Surrogate-model predictions

Task: estimate the ML-estimated r2SCAN+rVV10 result for a film of orthorhombic copper monotelluride (001) on cubic niobium nitride (100).
Answer: work of separation 1.08 J m⁻²

Q: What does ML-estimated r2SCAN+rVV10 give for gold (001) bonded to cobalt monosilicide (001) (remark: this method has passed no lab check, and failed one on pairs that react)?
A: The work of separation is 2.53 J m⁻².

Task: estimate the ML-estimated r2SCAN+rVV10 result for a film of cubic thorium mononitride (111) on cubic molybdenum (100).
Answer: work of separation 3.85 J m⁻²

Q: What does ML-estimated r2SCAN+rVV10 give for Ta(110) on YSi(111) (CrB structure) (remark: this method has passed no lab check, and failed one on pairs that react)?
A: The work of separation is 3.16 J m⁻².